Calculated results with some random noise added

Calculations on the Va_{Ge}–Sb_{Ge} center in rutile GeO2 (P42/mnm, tetragonal) with approximate hybrid DFT (HSE06) (remark: the host may rearrange around Sb_Ge–v_Ge(0)) yield a transition level (0/2−) below Ec of 2.4 eV.
With approximate hybrid DFT (HSE06), we obtain for La on Al's site next to a vacancy of O in α-Al2O3 (R-3c) (remark: a lower state of La_Al–v_O(+3) may be missing) a triple donor level (3+/2+) below Ec of 7.76 eV.
Calculations on S on Ge's site next to a vacancy of Ge in diamond-cubic Ge (Fd-3m) with approximate hybrid DFT (HSE06) yield an acceptor level (0/−) below Ec of 0.44 eV.
With approximate hybrid DFT (HSE06), we obtain for the Va_{Si}–Sb_{Si} center in diamond cubic Si (Fd-3m, cubic) a donor level (+/0) below Ec of 0.68 eV.
Calculations on the Ti_{Mg}–F_{O} center in MgO (Fm-3m, cubic) with approximate hybrid DFT (HSE06) yield a double donor level (2+/+) below Ec of 2.32 eV.